Compound	Symmetry	Case	Functional	Result
BaSr3Ca4Sn4	P-1	-	ML-r2SCAN	integrated intensity of the strongest infrared absorption band 481 km/mol
Cr3Ni3Y2	Immm	-	ML-r2SCAN	interband ε2 at 1.5 eV 25.1
Be10C4Ge3Si2	Fm-3m	at 300 K	ML-r2SCAN	phonon thermal conductivity κph in grains of size 100 nm 7.0 W/(m K)
FGe16H15N4O5	R3m	-	ML-r2SCAN+rVV10 shifted to the HSE06 gap	limiting efficiency of a 0.5-micrometre-thick solar cell based on the direct absorption spectrum 1.3 %